A fitted model's guesses.

Formula & Space group & Functional & Predicted band gap [eV] \\
\hline
Ta2O5 & Pmmn & ML-DD-RSH-CAM with spin-orbit coupling & 5.00 \\
Pb3SnGe4Te8 & Cm & ML-HSE06 & 0.75 \\
triclinic LiAl(SO3)2·10H2O & P1, No. 1 & ML-HSE06 & 6.57 \\
monoclinic C6H10Br2N4 & P2_1/c, No. 14 & ML-HSE06 & 4.50 \\